{"formula": "HfSn₃O₅", "sg": "Pcca, no. 54", "xc": "ML-r²SCAN", "isotropic average of the lattice thermal conductivity tensor at 300 K without isotopic disorder (phonon Boltzmann equation, r2SCAN meta-GGA) [W/m-K]": 3.11}
{"formula": "amorphous Si60Y29Ti11 oxide", "xc": "ML-HSE", "remark": "a learned potential made the glass", "estimated E_g including tail states [eV]": 4.76}
{"formula": "fcc Pt(100) on top of cubic RbBr(100)", "xc": "ML-r2SCAN+rVV10", "remark": "this method failed a lab check", "work of separation [J/m²]": 0.63}
{"formula": "Ba₂TeMoO₈", "sg": "I4̄, no. 82", "case": "at a temperature of 300 K", "xc": "ML-r²SCAN", "lattice thermal conductivity without isotope scattering [W/m-K]": 2.07}